Approximate values from a learned model for possibly hypothetical materials

With ML-r2SCAN+rVV10, we obtain for the MoC(10−10)/Pd(001) interface (remark: this method failed a lab check) a contact angle of 0 degrees.
Calculations on the HfGeO4(112)/NiAl(110) interface with ML-r2SCAN+rVV10 (remark: this method failed a lab check) yield a contact angle of 93 degrees.
Calculations on Rh(001) on VSi2(0001) (C40 structure) with ML-r2SCAN+rVV10 (remark: this method failed a lab check) yield a contact angle of 37 degrees.
With ML-r2SCAN+rVV10, we obtain for the IrO2(100)/Os(0001) interface (remark: this method failed a lab check) a contact angle of 95 degrees.
Calculations on the Sr-terminated SrHfO3(010)/TiN(001) interface with ML-r2SCAN+rVV10 (remark: this method failed a lab check) yield a contact angle of 116 degrees.
With ML-r2SCAN+rVV10, we obtain for the Ta-terminated Ta2N(0001)/Pt(111) interface (remark: this method failed a lab check) a contact angle of 0 degrees.
Calculations on the MoSi-terminated Mo3Si(001)/Pd(111) interface with ML-r2SCAN+rVV10 (remark: this method failed a lab check) yield a contact angle of 0 degrees.
Calculations on Sn(100) on CaMoO4(001) (scheelite structure) with ML-r2SCAN+rVV10 (remark: this method failed a lab check) yield a contact angle of 115 degrees.
With ML-r2SCAN+rVV10, we obtain for the PbF2(111)/Ag(111) interface (remark: this method failed a lab check) a contact angle of 124 degrees.
With ML-r2SCAN+rVV10, we obtain for the Hf-terminated SrHfO3(101)/Sb(0001) interface (remark: this method failed a lab check) a contact angle of 56 degrees.
With ML-r2SCAN+rVV10, we obtain for the CaO(110)/Pt(001) interface (remark: this method failed a lab check) a contact angle of 99 degrees.
With ML-r2SCAN+rVV10, we obtain for the TaB(101)/Al(001) interface (remark: this method failed a lab check) a contact angle of 0 degrees.
Calculations on the GaN(10−10)/V(110) interface with ML-r2SCAN+rVV10 (remark: this method failed a lab check) yield a contact angle of 77 degrees.
Calculations on Pt(111) on Zr-ended Zr2SnC(0001) (211 MAX structure) with ML-r2SCAN+rVV10 (remark: this method failed a lab check) yield a contact angle of 0 degrees.
Calculations on the Si-terminated W5Si3(110)/Li(110) interface with ML-r2SCAN+rVV10 (remark: this method failed a lab check) yield a contact angle of 1 degrees.
Calculations on the α-cristobalite-type SiO2(101)/Re(0001) interface with ML-r2SCAN+rVV10 (remark: this method failed a lab check) yield a contact angle of 148 degrees.